Learned estimates of DFT results for real and hypothetical materials (not calculations).

| crystal | method | remark | result |
|---|---|---|---|
| CdS0.4375Se0.5625/AlSb on InP(001) | ML-HSE06 + spin-orbit coupling | this method failed a lab check | electron barrier from CdS0.4375Se0.5625 into AlSb 1.02 eV |
| In0.1875Al0.3125Ga0.5As/Si1−xGex (x = 0.84375) on GaP(110) | ML-HSE06 + spin-orbit coupling | this method failed a lab check | electron barrier from In0.1875Al0.3125Ga0.5As into Si0.15625Ge0.84375 -0.08 eV |
| ZnxCd1−xS (x = 0.5)/ZnxCd1−xS (x = 0.625) on Si(001) | ML-HSE06 + spin-orbit coupling | this method failed a lab check | electron barrier from Zn0.5Cd0.5S into Zn0.625Cd0.375S 0.13 eV |
| In0.125Ga0.875As0.875P0.125/In0.125Al0.3125Ga0.5625As0.6875P0.3125 on GaAs(001) | ML-HSE06 + spin-orbit coupling | this method failed a lab check | electron barrier from In0.125Ga0.875As0.875P0.125 into In0.125Al0.3125Ga0.5625As0.6875P0.3125 0.38 eV |
| Al0.0625Ga0.9375As0.5625Sb0.4375/InxAl1−xAs (x = 0.8125) on GaSb(001) | ML-HSE06 + spin-orbit coupling | this method failed a lab check | electron barrier from Al0.0625Ga0.9375As0.5625Sb0.4375 into In0.8125Al0.1875As -0.21 eV |
| Hg0.1875Zn0.6875Cd0.125Se/GaAs1−xPx (x = 0.5) on GaAs(110) | ML-HSE06 + spin-orbit coupling | this method failed a lab check | electron barrier from Hg0.1875Zn0.6875Cd0.125Se into GaAs0.5P0.5 0.54 eV |
| GaAs1−xSbx (x = 0.5)/Hg0.25Zn0.4375Cd0.3125S on GaP(001) | ML-HSE06 + spin-orbit coupling | this method failed a lab check | electron barrier from GaAs0.5Sb0.5 into Hg0.25Zn0.4375Cd0.3125S -0.47 eV |
| Si1−xGex (x = 0.21875)/GaP on InP(001) | ML-HSE06 + spin-orbit coupling | this method failed a lab check | electron barrier from Si0.78125Ge0.21875 into GaP 0.43 eV |
| GaSb/In0.4375Al0.5625As0.625Sb0.375 on GaSb(001) | ML-HSE06 + spin-orbit coupling | this method failed a lab check | electron barrier from GaSb into In0.4375Al0.5625As0.625Sb0.375 -0.08 eV |
| AlSb/Cd0.4375Mg0.5625S0.25Se0.75 on InP(001) | ML-HSE06 + spin-orbit coupling | this method failed a lab check | electron barrier from AlSb into Cd0.4375Mg0.5625S0.25Se0.75 -0.57 eV |
| In0.0625Ga0.9375As0.5625Sb0.4375/In0.25Al0.75As0.625Sb0.375 on In0.25Al0.75As(001) | ML-HSE06 + spin-orbit coupling | this method failed a lab check | electron barrier from In0.0625Ga0.9375As0.5625Sb0.4375 into In0.25Al0.75As0.625Sb0.375 0.32 eV |
| InxGa1−xSb (x = 0.25)/GaSb on In0.25Al0.75Sb(001) | ML-HSE06 + spin-orbit coupling | this method failed a lab check | electron barrier from In0.25Ga0.75Sb into GaSb 0.08 eV |
| AlAs1−xSbx (x = 0.0625)/In0.125Al0.875As0.125P0.875 on In0.375Al0.625As(001) | ML-HSE06 + spin-orbit coupling | this method failed a lab check | electron barrier from AlAs0.9375Sb0.0625 into In0.125Al0.875As0.125P0.875 -0.27 eV |
| InxGa1−xAs (x = 0.1875)/AlAs on Al0.8125Ga0.1875P(001) | ML-HSE06 + spin-orbit coupling | this method failed a lab check | electron barrier from In0.1875Ga0.8125As into AlAs -0.19 eV |
| AlAs0.8125Sb0.1875/InP on AlAs0.8125Sb0.1875(001) | ML-HSE06 + spin-orbit coupling | this method failed a lab check | electron barrier from AlAs0.8125Sb0.1875 into InP -0.39 eV |
| Hg0.5Cd0.5Te/Cd0.8125Mg0.1875Te on InSb(110) | ML-HSE06 + spin-orbit coupling | this method failed a lab check | electron barrier from Hg0.5Cd0.5Te into Cd0.8125Mg0.1875Te 0.76 eV |
| Al0.0625Ga0.9375P0.1875Sb0.8125/In0.125Al0.875As0.125Sb0.875 on InAs(001) | ML-HSE06 + spin-orbit coupling | this method failed a lab check | electron barrier from Al0.0625Ga0.9375P0.1875Sb0.8125 into In0.125Al0.875As0.125Sb0.875 0.51 eV |
| Al0.3125Ga0.6875As0.9375Sb0.0625/ZnS0.625Te0.375 on InAs(001) | ML-HSE06 + spin-orbit coupling | this method failed a lab check | electron barrier from Al0.3125Ga0.6875As0.9375Sb0.0625 into ZnS0.625Te0.375 0.27 eV |
| Si1−xGex (x = 0.21875)/Si1−xGex (x = 0.8125) on Ge0.9375Sn0.0625(001) | ML-HSE06 + spin-orbit coupling | this method failed a lab check | electron barrier from Si0.78125Ge0.21875 into Si0.1875Ge0.8125 0.56 eV |
| AlSb/In0.25Al0.25Ga0.5As0.5Sb0.5 on GaSb(001) | ML-HSE06 + spin-orbit coupling | this method failed a lab check | electron barrier from AlSb into In0.25Al0.25Ga0.5As0.5Sb0.5 -0.70 eV |
| InAs1−xPx (x = 0.1875)/InxGa1−xP (x = 0.4375) on GaSb(001) | ML-HSE06 + spin-orbit coupling | this method failed a lab check | electron barrier from InAs0.8125P0.1875 into In0.4375Ga0.5625P 0.40 eV |
| GaAs/InxGa1−xP (x = 0.5625) on AlAs(110) | ML-HSE06 + spin-orbit coupling | this method failed a lab check | electron barrier from GaAs into In0.5625Ga0.4375P 0.14 eV |
| In0.8125Al0.1875As0.125P0.875/InxAl1−xAs (x = 0.4375) on InP(001) | ML-HSE06 + spin-orbit coupling | this method failed a lab check | electron barrier from In0.8125Al0.1875As0.125P0.875 into In0.4375Al0.5625As 0.12 eV |
| In0.125Al0.875As/Al0.5625Ga0.4375As on GaAs(001) | ML-HSE06 + spin-orbit coupling | this method failed a lab check | electron barrier from In0.125Al0.875As into Al0.5625Ga0.4375As 0.20 eV |
| ZnxCd1−xSe (x = 0.4375)/CdS on GaAs(110) | ML-HSE06 + spin-orbit coupling | this method failed a lab check | electron barrier from Zn0.4375Cd0.5625Se into CdS -0.23 eV |
| Al0.875Ga0.125As0.5625P0.4375/Si1−xGex (x = 0.25) on Ge(110) | ML-HSE06 + spin-orbit coupling | this method failed a lab check | electron barrier from Al0.875Ga0.125As0.5625P0.4375 into Si0.75Ge0.25 -0.25 eV |
| AlAs1−xSbx (x = 0.9375)/AlAs on GaSb(001) | ML-HSE06 + spin-orbit coupling | this method failed a lab check | electron barrier from AlAs0.0625Sb0.9375 into AlAs -0.64 eV |
| In0.3125Al0.6875As0.875Sb0.125/Al0.5625Ga0.4375As0.25Sb0.75 on InP(001) | ML-HSE06 + spin-orbit coupling | this method failed a lab check | electron barrier from In0.3125Al0.6875As0.875Sb0.125 into Al0.5625Ga0.4375As0.25Sb0.75 0.27 eV |
| Si0.75Ge0.21875Sn0.03125/Si1−xGex (x = 0.46875) on Si(001) | ML-HSE06 + spin-orbit coupling | this method failed a lab check | electron barrier from Si0.75Ge0.21875Sn0.03125 into Si0.53125Ge0.46875 0.11 eV |
| Al0.4375Ga0.5625As/Al0.1875Ga0.8125As0.3125P0.6875 on GaP(110) | ML-HSE06 + spin-orbit coupling | this method failed a lab check | electron barrier from Al0.4375Ga0.5625As into Al0.1875Ga0.8125As0.3125P0.6875 0.20 eV |
| InxAl1−xN (x = 0.125)/InxGa1−xN (x = 0.25) on In0.1875Al0.8125N(0001) | ML-HSE06 + spin-orbit coupling | this method failed a lab check | electron barrier from In0.125Al0.875N into In0.25Ga0.75N -1.27 eV |
| InxAl1−xP (x = 0.6875)/Al0.4375Ga0.5625As0.75Sb0.25 on GaAs0.8125P0.1875(001) | ML-HSE06 + spin-orbit coupling | this method failed a lab check | electron barrier from In0.6875Al0.3125P into Al0.4375Ga0.5625As0.75Sb0.25 0.04 eV |